Estimates for ideal, clean interfaces

Formula, Method, Remark, Result
Ga(010)/WO3(−101), ML-r2SCAN+rVV10, this method failed a lab check: a work of adhesion's change between two substrates, work of interfacial separation per unit area 0.9 J m-2
Ti(0001)/Pd3B(001), ML-r2SCAN+rVV10, -, interface separation energy 4.5 J m-2
SrSn(001)/TaAs2(20-1), ML-r2SCAN+rVV10, -, interface separation energy 1.5 J m-2
P-3m1 Ni2In3(10-10) on P-6m2 WN(0001), ML-r2SCAN+rVV10, -, interface separation energy 3.8 J m-2
Fm-3m VN(100) on Pm-3m YPd3(110), ML-r2SCAN+rVV10, -, interface separation energy 2.3 J m-2
P63/mmc Hf3Al3C5(0001) on P-3m1 SrMg2Bi2(0001), ML-r2SCAN+rVV10, this method failed a lab check: work of separation, interface separation energy 1.4 J m-2
Sr2Nb5O9(001)/SrO(100), ML-r2SCAN+rVV10, this method failed a lab check: work of separation, interface separation energy 1 J m-2
ScGe(111)/YNiBi(110), ML-r2SCAN+rVV10, this method failed a lab check: work of separation, interface separation energy 1.9 J m-2
Re(0001)/V-terminated V3Si(111), ML-r2SCAN+rVV10, "this method has passed no lab check, and failed one on pairs that react", work of interfacial separation per unit area 5.2 J m-2
YGe(111)/NbB(010), ML-r2SCAN+rVV10, -, interface separation energy 3.1 J m-2
SrPd2(100)/SrGa4(101), ML-r2SCAN+rVV10, -, interface separation energy 2.4 J m-2
ThN(100)/hexagonal BN(0001), ML-r2SCAN+rVV10, this method failed a lab check: work of separation, interface separation energy 0.7 J m-2